β-(Al0.375Ga0.625)2O3–β-Al0.25In0.25Ga1.5O3 heterointerface, strained to β-Al1.25Ga0.75O3 (010) | an ML model of a dielectric-dependent hybrid + spin-orbit coupling (remark: this method failed a lab check) | electron barrier from the first layer into the second -0.90 eV
PbZrO3–Sr0.5Pb0.5SnO3 heterointerface, strained to KTaO3 (001) | an ML model of a dielectric-dependent hybrid + spin-orbit coupling (remark: this method failed a lab check) | electron barrier from the first layer into the second -0.07 eV
β-Al0.5In0.25Ga1.25O3/β-Al0.75In0.25GaO3 on β-Al0.25Ga1.75O3(010) | an ML model of a dielectric-dependent hybrid + spin-orbit coupling (remark: this method failed a lab check) | electron barrier from the first layer into the second 0.30 eV
PbTiO3–Y0.5Bi0.5ScO3 heterointerface, strained to Ba0.5Pb0.5HfO3 (001) | an ML model of a dielectric-dependent hybrid + spin-orbit coupling (remark: this method failed a lab check) | electron barrier from the first layer into the second 1.46 eV
NaNbO3–CaSnO3 heterointerface, strained to Sr0.5Pb0.5Zr0.5Sn0.5O3 (001) | an ML model of a dielectric-dependent hybrid + spin-orbit coupling (remark: this method failed a lab check) | electron barrier from the first layer into the second 0.52 eV
β-Al0.25In0.25Ga1.5O3/β-Al0.75Ga1.25O3 on β-Al0.5Ga1.5O3(−201) | an ML model of a dielectric-dependent hybrid + spin-orbit coupling (remark: this method failed a lab check) | electron barrier from the first layer into the second 0.52 eV
β-AlGaO3–β-(In0.125Ga0.875)2O3 heterointerface, strained to β-Al0.5Ga1.5O3 (001) | an ML model of a dielectric-dependent hybrid + spin-orbit coupling (remark: this method failed a lab check) | electron barrier from the first layer into the second -1.14 eV
AgNbO3–LaAl0.25Sc0.75O3 heterointerface, strained to KTa0.25Nb0.75O3 (001) | an ML model of a dielectric-dependent hybrid + spin-orbit coupling (remark: this method failed a lab check) | electron barrier from the first layer into the second 3.25 eV